Rough figures, taken from calculations and perturbed at random

{"compound": "TiN", "system": "diffusion of titanium-site zinc via titanium vacancies", "method": "approximate DFT (r2SCAN)", "migration barrier (in all three dimensions) [eV]": 3.77}
{"compound": "zircon-type HfSiO₄", "system": "interstitial chlorine diffusion, 1- charge state", "method": "approximate DFT (r2SCAN)", "remark": "In r2SCAN a form with the displaced host atom further from the guest, or the host further rearranged, lies up to 0.6 eV below the lowest compact form", "migration barrier (along [0 0 1]) [eV]": 0.24}